The ML-estimated elastic stiffness constant C33 of RhSi2 is roughly 309 gigapascals.